Note: every value here is a machine-learned estimate of the named method's result; none was calculated or measured. Some random noise has been added.

In this work, the segregation energy (dopant energy at the best interface site minus that inside the semiconductor) for the Li interstitial at the Si (111) face beneath a layer of PdGe (remark: an idealized interface) at the ML-predicted r²SCAN level is -0.60 eV.
[ML-predicted HSE06] The binding energy (positive if they attract) (between neutral defects) for B on Ge's site next to interstitial Zn in zinc-blende SiGe (F-43m, an ordered alloy) is about 1.1 eV.
ML-predicted HSE06 | a vacancy whose nearest neighbours include two N and two Se in diamond-cubic germanium (remark: all defects neutral) | total binding energy | about 8.4 eV
The short answer is that the ML-predicted HSE06 binding energy (positive if they attract) (between neutral defects) for the Be(Ge)-Pdᵢ associate in germanium is 1.3 eV.
The binding energy (positive if they attract) (between neutral defects) for a H–Se defect pair (H_O–Se_O) in beta-Ga₂O₃ (C2/m, monoclinic), according to ML-predicted HSE06, is -0.8 eV.
With the ML-predicted r²SCAN functional, the best-site segregation energy (interface minus semiconductor interior) for one Zn atom in an interstitial position at the boundary between Ge (001) and a film of ScRu (remark: an idealized interface) works out to -2.6 eV.
Note on Zr on Si's site next to interstitial F in diamond cubic Si (Fd-3m): E_bind for neutral pair from neutral constituents (> 0 is attractive) with ML-predicted HSE06 is 1.1 eV.
For polar orthorhombic hafnia-structured HfO2 (100) covered first with O at a dose of 2.4e14 cm^-2 and then with TiN (001) (remark: this method failed a lab check: a work of adhesion's change between two substrates), the relaxed separation work (lower of the values for leaving the impurity on the film or on the substrate) at the ML-predicted r2SCAN+rVV10 level of theory is about 1.9 J m-2.
Result for Cd (0001) on B-terminated AlB2 (0001) with 1.3e15 F atoms per square centimetre trapped beneath the film (remark: this method has passed no lab check, and failed one on pairs that react), ML-predicted r2SCAN+rVV10 level, relaxed work of separation (cost per unit area of detaching the film, with the impurity on the more favourable face): 0.7 J m-2.
ML-predicted r²SCAN interfacial work of separation (both surfaces relaxed, impurity retained by the one that binds it more strongly) for PdSi (011) covered first with F at an areal density of 11.1 nm^-2 and then with La (111) (remark: not checked against measurements): about 1.87 J m-2.
Using ML-predicted HSE06, we find that the cluster binding energy (isolated neutral vacancy and dopants minus the neutral cluster) for the dopant-decorated vacancy BeSeV in diamond-cubic Ge (Fd-3m, No. 227) is 3.31 eV.
The ML-predicted r²SCAN prediction for the film-substrate work of separation (including relaxation, with the impurity remaining on the surface where it is more stable) of an interface holding 11.3 atoms/nm² of S between Cr (110) and Pd2Si (11-21) (remark: not checked against measurements) is 0.43 J m-2.
If ML-predicted r²SCAN is used for K (110) on TiN (110) with C at 1.17 monolayer coverage trapped beneath the film (remark: not checked against measurements), the resulting work of separation (relaxed, with the impurity staying on whichever surface gives the lower energy) is 0.83 J m-2.
